Machine-learning estimates, not calculations

the Ag2F(01-11) (P-3m1)/Ag(100) (Fm-3m) interface was studied in ML-predicted r2SCAN+rVV10, where its work of separation equals 1.73 J/m^2.

the Hf(10-11) (P6_3/mmc)/SrSn2As2(0001) (R-3m) interface was studied in ML-predicted r2SCAN+rVV10, where its work of separation equals 1.71 J/m^2.

Within ML-predicted r2SCAN+rVV10, the Ag2ZnSiO4(010) (Pc)/GeTe(11-20) (R3m) interface is found to have a work of separation of 0.97 J/m^2.

the Pd7Se4(110) (P2_12_12)/Cd(0001) (P6_3/mmc) interface was studied in ML-predicted r2SCAN+rVV10, where its work of separation equals 1.78 J/m^2.

Within ML-predicted r2SCAN+rVV10, the Hf(0001) (P6_3/mmc)/TiRu(100) (Pm-3m) interface is found to have a work of separation of 5.36 J/m^2.

Within ML-predicted r2SCAN+rVV10, Pm-3m VRh3(100) on Pm-3m MgAg(110) is found to have a work of separation of 3.5 J/m^2.

Within ML-predicted r2SCAN+rVV10, the TaC(100) (Fm-3m)/CaPtO3(010) (Cmcm) interface (remark: this method failed a lab check: work of separation) is found to have a work of separation of 1.5 J/m^2.

Within ML-predicted r2SCAN+rVV10, the TiSe2(0001) (P-3m1)/MoS2(0001) (P6_3/mmc) interface (remark: this method failed a lab check: work of separation) is found to have a work of separation of 0.31 J/m^2.

Fm-3m VN(100) on F-43m InSb(100) was studied in ML-predicted r2SCAN+rVV10 (remark: this method failed a lab check: work of separation), where its work of separation equals 0.76 J/m^2.

the NbAs(001) (I4_1md)/V2AlC(0001) (P6_3/mmc) interface was studied in ML-predicted r2SCAN+rVV10, where its work of separation equals 4.83 J/m^2.

the Y3TaO7(010) (C222_1)/HfO2(010) (Pbca) interface was studied in ML-predicted r2SCAN+rVV10, where its work of separation equals 2.05 J/m^2.

Within ML-predicted r2SCAN+rVV10, the FeRh(110) (Pm-3m)/Ti2C(110) (Fd-3m) interface is found to have a work of separation of 3.77 J/m^2.

the NiB(110) (Cmcm)/Si(100) (Fd-3m) interface was studied in ML-predicted r2SCAN+rVV10 (remark: this method failed a lab check: work of separation), where its work of separation equals 3.43 J/m^2.

Within ML-predicted r2SCAN+rVV10, Si-terminated CoSi(111) covered by Sn(100) (remark: this method has passed no lab check, and failed one on pairs that react) is found to have a work of separation of 2.16 J/m^2.

Within ML-predicted r2SCAN+rVV10, the Ca(111) (Fm-3m)/Ga(100) (Cmce) interface is found to have a work of separation of 1.93 J/m^2.

Within ML-predicted r2SCAN+rVV10, the CoSi(111) (P2_13)/AlB2(0001) (P6/mmm) interface is found to have a work of separation of 4.27 J/m^2.